Estimates for ideal, clean interfaces

crystal, functional, remark, work of separation [J/m²]
Gd₂BiO₂(101)/MgS(100) stack, ML-predicted r2SCAN+rVV10, this method failed a lab check: work of separation, 0.92
P63/mmc Zr2InN(10-10) on P-3m1 SiTe2(0001), ML-predicted r2SCAN+rVV10, -, 1.53
W₂C(010)/KI(110) stack, ML-predicted r2SCAN+rVV10, this method failed a lab check: work of separation, 0.94
LaPt₂(100)/CaTiO₃(100) stack, ML-predicted r2SCAN+rVV10, this method failed a lab check: work of separation, 1.34
B₆P(011̄2)/Ba₂TiO₄(010) stack, ML-predicted r2SCAN+rVV10, -, 1.11
Fd-3m Pd13Te3(100) on Im-3m Na(100), ML-predicted r2SCAN+rVV10, -, 1.72
P63/mmc Pt2B(0001) on Pm-3m ThRh3(111), ML-predicted r2SCAN+rVV10, -, 3.86
Pm-3m HoTl(100) on Fd-3m NdPt2(100), ML-predicted r2SCAN+rVV10, -, 3.64
BaNb₇O₉(001)/Ag(111) stack, ML-predicted r2SCAN+rVV10, -, 1.07
NiGe(001)/ZrMo₂(100) stack, ML-predicted r2SCAN+rVV10, -, 4.26
hexagonal YSi₂(112̄0)/Nb(110) stack, ML-predicted r2SCAN+rVV10, -, 3.19
Pt(111)/YGa₂(112̄0) stack, ML-predicted r2SCAN+rVV10, -, 4.19
Fm-3m Ca(100) on P63/mmc Pt2Si3(0001), ML-predicted r2SCAN+rVV10, -, 2.31
AgIn₅Se₈(001)/SrSnO₃(010) stack, ML-predicted r2SCAN+rVV10, -, 0.61
Cmcm HfSi2(021) on Pm-3m TbHg(100), ML-predicted r2SCAN+rVV10, -, 2.95
P4/mmm MnPt(001) on Fm-3m Ca(111), ML-predicted r2SCAN+rVV10, -, 2.8
Li₂CN₂(101)/InAs(110) stack, ML-predicted r2SCAN+rVV10, -, 0.38
TbHg(110)/LaNi₂(111) stack, ML-predicted r2SCAN+rVV10, -, 2.31
Ni(111)/LaPO₄(010) stack, ML-predicted r2SCAN+rVV10, this method failed a lab check: a work of adhesion's change between two substrates, 0.77
P4/nmm WO3(001) on P-43m Cu3VS4(100), ML-predicted r2SCAN+rVV10, -, 0.53
BaAg₂(011)/TaN(101̄0) (P6̄2m) stack, ML-predicted r2SCAN+rVV10, -, 2.12
Fm-3m TaC(100) on I-42m Cu2CdSnTe4(103), ML-predicted r2SCAN+rVV10, this method failed a lab check: work of separation, 0.89
Sc₅Si₃(0001)/YCuS₂(001) stack, ML-predicted r2SCAN+rVV10, this method failed a lab check: work of separation, 1.6
Nb₃Au(110)/Y₃TaO₇(100) stack, ML-predicted r2SCAN+rVV10, this method failed a lab check: work of separation, 2.46